NaB3S5 (P1, No. 1) by ML-r2SCAN => bulk modulus 29.7 GPa
ordered In0.75Ga0.25As (P-43m, No. 215), S replacing As (S_As) by ML-r²SCAN+rVV10 with HSE06 band edges (remark: further charges may be stable) => transition level above valence band (+1/0) 0.57 eV